Predictions of a model fitted to DFT

Task: estimate the ML-r2SCAN+U result for V$_{2}$MgO$_{3}$ [I4/mmm] (remark: without LO-TO splitting).
Answer: highest phonon wavenumber at q = 0 (without LO–TO splitting) 535 cm-1

Q: What does ML-r2SCAN give for AlBeSiO$_{3}$N [P6$_{3}$/m] (remark: without LO-TO splitting)?
A: The highest phonon wavenumber at q = 0 (without LO–TO splitting) is 1094 cm-1.

Task: estimate the ML-r2SCANh result for Pr$_{2}$SiGe$_{9}$O$_{23}$ [Fd$\bar{3}$m] (remark: without LO-TO splitting).
Answer: highest phonon wavenumber at q = 0 (without LO–TO splitting) 891 cm-1

Q: What does ML-r2SCAN give for InTi$_{2}$Zr$_{2}$BTe$_{2}$ [Pmmn] (remark: without LO-TO splitting)?
A: The highest phonon wavenumber at q = 0 (without LO–TO splitting) is 591 cm-1.

Q: What does ML-r2SCAN give for ZnMn$_{4}$O$_{9}$ [P2/c] (remark: without LO-TO splitting)?
A: The highest phonon wavenumber at q = 0 (without LO–TO splitting) is 757 cm-1.

Task: estimate the ML-PBEsol+U result for Hg$_{3}$Np$_{2}$SbO$_{12}$ [R3] (remark: without LO-TO splitting).
Answer: highest phonon wavenumber at q = 0 (without LO–TO splitting) 807 cm-1

Q: What does ML-r2SCAN give for Al$_{2}$Cd$_{2}$Te$_{5}$ [P$\bar{3}$m1] (remark: without LO-TO splitting)?
A: The highest phonon wavenumber at q = 0 (without LO–TO splitting) is 375 cm-1.

Task: estimate the ML-r2SCAN+U result for GaFe$_{4}$Y$_{3}$O$_{12}$ [I$\bar{4}$2d] (remark: without LO-TO splitting).
Answer: highest phonon wavenumber at q = 0 (without LO–TO splitting) 700 cm-1